Read every value below as a machine-learned estimate of what the stated method would give, not as a calculation or measurement. Some random noise has been added.

In estimated r2SCAN+rVV10, the relaxed separation work associated with Pd(111) in contact with MoB₂(10-14) (rhombohedral MoB₂ type) across an interface containing 7.1 atoms of B per square nanometre (remark: this method has passed no lab check, and failed one on pairs that react) is 2.92 J m-2.
Within the estimated HSE06 approximation, the binding energy E_b (neutral defects, positive if bound) for substitutional vanadium next to a W interstitial in silicon (Si) takes the value 1.92 eV.
Note that the estimated r2SCAN segregation energy (dopant energy at the best interface site minus that inside the semiconductor) for a substitutional N atom in the interfacial region of HfZn₂/Si(001) (remark: an idealized interface) is -2.3 eV.
With the estimated HSE06 functional, the binding energy (neutral defects, positive means attraction) for Br on O's site next to Mo on Be's site in wurtzite BeO (P63mc) works out to 0.08 eV.
Entry for Ir on Si(001) with the C_i defect at the interface (remark: an idealized interface): estimated r2SCAN dopant segregation energy (positive if the dopant prefers the semiconductor interior to every interface site) = -2.5 eV.
Within estimated r2SCAN, the interfacial segregation energy (energy at the preferred interface site, taking the semiconductor interior as zero) for an interface between Ni₂Si and Ge(111) containing the C_i defect (remark: an idealized interface) comes to -2.0 eV.
With exchange and correlation described by estimated r2SCAN+rVV10, the separation energy per unit area (after relaxation, impurity kept on the side that minimizes the energy) for the Cd(0001)/ZrO₂(111) (baddeleyite structure) boundary decorated with 9.4e14 atoms/cm² of O (remark: this method failed a lab check: a work of adhesion's change between two substrates) is 1.0 J m-2.
If you need the total complex binding energy (summed formation energies of the neutral constituents minus that of the neutral cluster) for the Se4V cluster in diamond-cubic Ge (#227), estimated HSE06 gives 8.8 eV.
With estimated r2SCAN, the impurity-modified work of separation for a layer of Rh(111) on a substrate of KBr(001) (rock salt type) with 11.7 C atoms per square nanometre sandwiched between them (remark: not checked against measurements) is 0.0 J m-2.
The estimated r2SCAN functional places the relaxed work of separation for Ta(110) bonded to Nb₂O₅(111) (B-type pentoxide type) with S at a dose of 1.1e15 cm^-2 in between (remark: not checked against measurements) at 0.1 J m-2.
Estimated r2SCAN predicts the interfacial segregation energy (energy at the preferred interface site, taking the semiconductor interior as zero) for Al at a site normally held by Si at an interface site in the Pt₃Si/SiGe(110) stack (remark: an idealized interface) to be about -1.2 eV.
The interfacial segregation energy (energy at the preferred interface site, taking the semiconductor interior as zero) that estimated r2SCAN assigns to an interstitial Na atom where PtSi (MnP type) meets SiGe(110) (remark: an idealized interface) is -1.69 eV.
Estimated HSE06 Eb for neutral pair from neutral constituents (positive = bound) for a carbon substitutional on aluminum next to a manganese substitutional on aluminum in θ-Al2O3 (C2/m, no. 12): 1.1 eV.
Estimated HSE06 | a cluster of two Sn substituted next to a vacancy in diamond cubic Si (Fd-3m) with an extra Hf atom between lattice sites attached (remark: all defects neutral) | interstitial trapping energy | about 2.3 eV
